Machine-learning estimates, not calculations

Q: What does surrogate r2SCAN+rVV10 give for Pnma Ru4Si3(001) on Cmc21 Bi2GeO5(110) (remark: this method failed a lab check: work of separation)?
A: The work of separation is 1.84 J/m².

Task: estimate the surrogate r2SCAN+rVV10 result for orthorhombic BiTi8O7(010) deposited on λ-NdBO3(100) (remark: this method failed a lab check: work of separation).
Answer: work of separation 1.46 J/m²

Task: estimate the surrogate r2SCAN+rVV10 result for trigonal Ti6O(10-10) deposited on TiO2(101) [I41/amd] (remark: this method failed a lab check: work of separation).
Answer: work of separation 3.16 J/m²

Task: estimate the surrogate r2SCAN+rVV10 result for body-centered cubic K(110) deposited on rhombohedral LaCuO2(01-12) (remark: this method failed a lab check: work of separation).
Answer: work of separation 0.46 J/m²